Machine-learning estimates, not calculations

| compound | method | remark | work of separation [J m⁻²] |
|---|---|---|---|
| cubic TbHg(110)/tetragonal SrMoO4(001) junction | ML-estimated r²SCAN+rVV10 | this method failed a lab check: work of separation | 1.4 |
| P41212 Ti5Si4(101) on Fm-3m TiC(100) | ML-estimated r²SCAN+rVV10 | - | 2.9 |
| RuAl(110)/B-terminated Ta2B(001) | ML-estimated r²SCAN+rVV10 | this method has passed no lab check, and failed one on pairs that react | 4.7 |
| cubic YMg(100)/monoclinic CoGe(001) junction | ML-estimated r²SCAN+rVV10 | - | 3.8 |
| cubic CdO(100)/cubic K2PdCl6(110) junction | ML-estimated r²SCAN+rVV10 | - | 0.4 |
| tetragonal Gd2BiO2(103)/hexagonal NbN(10-12) junction | ML-estimated r²SCAN+rVV10 | - | 2.7 |
| cubic ThTe(110)/orthorhombic ScGe2(021) junction | ML-estimated r²SCAN+rVV10 | - | 2 |
| Al(001)/SrMoO4(112) | ML-estimated r²SCAN+rVV10 | this method failed a lab check: a work of adhesion's change between two substrates | 0.7 |
| R-3m BaTiF6(10-10) on Pnnm FeAs2(010) | ML-estimated r²SCAN+rVV10 | - | 0.2 |
| Fd-3m LuRh2(110) on P-6m2 NbN(10-10) | ML-estimated r²SCAN+rVV10 | - | 3 |
| Fm-3m SrCl2(111) on Pmmm KAuO2(010) | ML-estimated r²SCAN+rVV10 | - | 0.1 |
| P63/mcm Zr5Ge3(0001) on Fm-3m Al(100) | ML-estimated r²SCAN+rVV10 | - | 2.9 |